Surrogate-model predictions

monoclinic HfO2 (space group P21/c), interstitial Cu next to interstitial O / estimated HSE (remark: shallow levels aren't counted) / (0/2+) defect level above the top of the valence band 1.87 eV
alpha-Al2O3, complex formed by an iron-on-aluminum substitution and a gallium-on-oxygen substitution (FeAl–GaO) / estimated HSE / pair binding energy for (Fe_Al-Ga_O)••• formed from Fe_Al× + Ga_O••• (> 0 is attractive) 1.23 eV
2H-AlN, complex formed by a molybdenum-on-aluminum substitution and a tin-on-aluminum substitution (MoAl–SnAl) / ML-estimated HSE (remark: shallow levels aren't counted) / (2-/-) defect level above the top of the valence band 5.04 eV
wurtzite BeO (space group P63mc), interstitial Cr next to interstitial Na / ML-predicted HSE / pair binding energy for (Cr_i-Na_i)• formed from Cr_i× + Na_i• (> 0 is attractive) 0.52 eV
3C-SiC (space group F-43m), S on C's site next to Sn on C's site / estimated HSE / pair binding energy for (S_C-Sn_C)•• formed from S_C•• + Sn_C× (> 0 is attractive) -0.12 eV
monoclinic ZrO2 (space group P2_1/c, monoclinic), complex formed by a germanium-on-zirconium substitution and a zinc-on-zirconium substitution (GeZr–ZnZr) / ML-estimated HSE (remark: shallow levels aren't counted) / (+/2+) defect level above the top of the valence band 0.27 eV
zincblende GaSb, diffusion of interstitial titanium, q=+1 / estimated HSE / migration barrier 1.42 eV
wurtzite ZnO (space group P63mc), interstitial Li next to interstitial Zn / ML-estimated HSE / pair binding energy for neutral defects (> 0 is attractive) -0.32 eV
α-quartz GeO2 (space group P3121), Li on Ge's site next to Si on Ge's site / ML-predicted HSE (remark: shallow levels aren't counted) / (3-/2-) defect level above the top of the valence band 3.49 eV
beta-Ga2O3 (space group C2/m, monoclinic), complex formed by a sodium-on-gallium substitution and a silicon-on-oxygen substitution (NaGa–SiO) / surrogate HSE / pair binding energy for (Na_Ga-Si_O)× formed from Na_Ga′′ + Si_O•• (> 0 is attractive) 2.42 eV
tetragonal SrTiO3 (space group I4/mcm), Sn on Sr's site next to Ta on Sr's site / surrogate HSE (remark: shallow levels aren't counted) / (2+/3+) defect level above the top of the valence band 2.85 eV
c-Si, complex formed by a substitutional arsenic atom and a substitutional rhenium atom (AsSi–ReSi) / ML-estimated HSE / pair binding energy for (As_Si-Re_Si)× formed from As_Si• + Re_Si× + e⁻ (> 0 is attractive) 0.68 eV